Estimated by a model fitted to DFT

formula	space group	system	theory	remark	result
monoclinic ZrO2	P21/c	complex of Ba in place of one Zr atom and Ta on the Zr site	surrogate HSE06	shallow levels aren't counted	transition level above valence band (-1/-2) 4.94 eV
3C-SiC	-	interstitial As [+3]	ML-predicted r2SCAN	-	kinetic barrier to long-range diffusion 3.48 eV
monoclinic HfO2	-	Ti_Hf-H_i complex	ML-HSE06	shallow levels aren't counted	ε(-2/-3) referenced to the valence band edge 5.58 eV
corundum (Al2O3)	-	Sn_Al-Cr_i pair	ML-predicted HSE06	-	binding energy of the +4 complex -1.39 eV